formula & symmetry & theory & square root of the mean-square Fermi velocity [×10⁵ m/s] \\
\hline
ScAgIn$_2$ & Cmcm & ML-r²SCAN & 5.2 \\
La$_2$MgRh$_3$As$_4$ & P$\bar{4}$m2 & ML-r²SCAN & 5.3 \\
Ta$_4$Ti$_5$B$_2$N$_4$ & P2$_1$/m & ML-r²SCAN & 3.6 \\
PtCu$_5$Al$_6$ & Immm & ML-r²SCAN & 9 \\
Al$_8$Zn$_2$Fe$_7$Si$_{14}$Ru & C2 & ML-r²SCAN & 2.1 \\
Zr$_2$ZnGa$_2$ & P4/mbm & ML-r²SCAN & 3.8 \\
La$_4$ZrMg$_2$ & R$\bar{3}$m & ML-r²SCAN & 2.7 \\
Cu$_4$AuZn$_4$ & I4/mmm & ML-r²SCAN & 12 \\
TePbAuSeO & C2/m & ML-r2SCAN+rVV10 & 5.2 \\
Y2TiCo4Ge3 & P-4m2 & ML-r²SCAN & 2.2 \\
ScMn$_2$Fe$_9$ & R$\bar{3}$m & ML-r²SCAN & 3.0 \\
CaLa$_3$W & Cmmm & ML-r²SCAN & 2.8 \\
NbAl$_2$Cu & Cmcm & ML-r²SCAN & 4.5 \\
Tm$_2$Pd$_3$AgAl$_4$ & P$\bar{4}$m2 & ML-r²SCAN & 5.7 \\
Ca$_4$NiSn & I422 & ML-r²SCAN & 3.3 \\
Y$_{10}$Mn$_2$Ga$_5$Co$_3$Au$_{20}$ & P$\bar{3}$m1 & ML-r²SCAN & 4.0 \\